Formula  Symmetry  Case  Functional  Remark  Result
amorphous Fe49Ti22Hf17Nb12 oxide  -  -  ML-r²SCAN with HSE06's shift  a learned potential made the glass; this method failed a lab check  predicted Tauc gap energy ET 4.0 eV
orthorhombic Pb2In2Si2O9  Cmm2  absolute temperature 300 K  ML-r²SCAN  -  isotopically pure lattice thermal conductivity 1.4 W/(m K)
tetragonal MgAg3Al2  P4/mmm  -  ML-r²SCAN  -  bulk modulus 92 GPa
trigonal NbCo2W2(11-20) surface  P-3m1  -  ML-RPBE  -  adsorption energy of atomic hydrogen at the GGA-RPBE level -0.7 eV
triclinic Sc2GeO4(CO3)  P-1  -  ML-GW (G₀W₀@r²SCAN)  -  predicted bandgap 7.0 eV
tetragonal Ca2MnO4(111) surface  I4/mmm  -  ML-r²SCAN  -  specific surface energy 1.4 J/m^2
cubic KSi(210) surface  P-43n  -  ML-r²SCAN+rVV10  -  specific surface energy 0.4 J/m^2
tetragonal MnNiIr2  I-4m2  -  ML-r²SCAN  -  shear modulus 129 GPa
amorphous SiO2/HfO2 with an oxide layer of 75% Pr and 25% Mg  -  -  ML-r²SCAN  a learned potential made the glass; this method failed a lab check; the HfO2 is largely crystalline  ΔVth -0.57 V
rhombohedral Sc2Zr7N10  R-3m  -  ML-r²SCAN  -  formation energy per atom -1.9 eV/atom
ZnAl2Se2S2  C2  -  ML-r²SCAN+rVV10  -  direction-averaged coefficient of linear thermal expansion (CLTE) at 300 K 7 10⁻⁶/K
fcc Au (111)/orthorhombic BaMgF4 (010) interface  -  -  ML-r²SCAN+rVV10  this method failed a lab check  work of separation per unit area 0.4 J/m^2
cubic TiN (100) contact to trigonal CaMg2Bi2 (0001)  -  -  ML-r²SCAN+rVV10 with HSE06 band edges  this method failed a lab check  φBn 0.6 eV
Cu3Nb3Zn  P3m1  -  ML-r²SCAN  -  formation energy per atom 0.0 eV/atom
M'-GdTaO4  -  -  ML-r²SCAN  -  electron effective mass m* 2.4 m_0
tetragonal CuSbOS  P4/nmm  -  ML-HSE06  -  high-frequency relative permittivity 10